Approximate values from a learned model for real and hypothetical materials:

ML-r2SCAN+rVV10 shifted to the HSE06 gap run on rhombohedral ordered BaTe₀.₅S₀.₅ in R3m finished: maximum theoretical PV efficiency for a 0.5-micrometer-thick absorber (direct absorption only) = 6.6 %
ML-r2SCAN+rVV10 shifted to the HSE06 gap run on orthorhombic Ge₄H₄CdP₁₀ in Pbcn finished: maximum theoretical PV efficiency for a 0.5-micrometer-thick absorber (direct absorption only) = 15.9 %
ML-r2SCAN shifted to the HSE06 gap run on tetragonal AlScY₂O₆ in P4₂ finished: maximum theoretical PV efficiency for a 0.5-micrometer-thick absorber (direct absorption only) = 0.1 %
ML-r2SCAN shifted to the HSE06 gap run on BaMg(SeO4)2 in R-3 finished: maximum theoretical PV efficiency for a 0.5-micrometer-thick absorber (direct absorption only) = 0.0 %
ML-r2SCAN shifted to the HSE06 gap run on monoclinic Sr₅BaO₆ in C2/m finished: maximum theoretical PV efficiency for a 0.5-micrometer-thick absorber (direct absorption only) = 0.0 %
ML-r2SCAN shifted to the HSE06 gap run on monoclinic WCdCs₄O₆ in C2 finished: maximum theoretical PV efficiency for a 0.5-micrometer-thick absorber (direct absorption only) = 0.0 %
ML-r2SCAN shifted to the HSE06 gap run on triclinic ordered K₁.₇₅Na₀.₂₅LuReN₄ in P1̄ finished: maximum theoretical PV efficiency for a 0.5-micrometer-thick absorber (direct absorption only) = 3.6 %
ML-r2SCAN+U shifted to the HSE06 gap run on orthorhombic bismuth cobaltite (BiCoO₃) in Pnma finished: maximum theoretical PV efficiency for a 0.5-micrometer-thick absorber (direct absorption only) = 18.8 %
ML-r2SCAN+rVV10 shifted to the HSE06 gap run on rhombohedral IrCl₆Br₃ in R3̄c finished: maximum theoretical PV efficiency for a 0.5-micrometer-thick absorber (direct absorption only) = 27.4 %
ML-r2SCAN shifted to the HSE06 gap run on rhombohedral CrFe₃Li₄O₈ in R3̄m finished: maximum theoretical PV efficiency for a 0.5-micrometer-thick absorber (direct absorption only) = 3.1 %
ML-r2SCAN+rVV10 shifted to the HSE06 gap run on Sn2(BF4)F3 in P21/c finished: maximum theoretical PV efficiency for a 0.5-micrometer-thick absorber (direct absorption only) = 0.0 %
ML-r2SCAN shifted to the HSE06 gap run on Nd2UAl4Te5Se6 in Pnma finished: maximum theoretical PV efficiency for a 0.5-micrometer-thick absorber (direct absorption only) = 14.7 %
ML-r2SCAN shifted to the HSE06 gap run on monoclinic AgGa₂La₃CaF₁₈ in P2₁/c finished: maximum theoretical PV efficiency for a 0.5-micrometer-thick absorber (direct absorption only) = 0.0 %
ML-r2SCAN shifted to the HSE06 gap run on monoclinic ZnMg₂Se₂S in P2₁ finished: maximum theoretical PV efficiency for a 0.5-micrometer-thick absorber (direct absorption only) = 0.8 %
ML-r2SCAN shifted to the HSE06 gap run on tetragonal TiSb₂S₆ in P4₂/m finished: maximum theoretical PV efficiency for a 0.5-micrometer-thick absorber (direct absorption only) = 26.6 %
ML-r2SCAN shifted to the HSE06 gap run on monoclinic VScCa₂O₆ in P2₁/c finished: maximum theoretical PV efficiency for a 0.5-micrometer-thick absorber (direct absorption only) = 3.7 %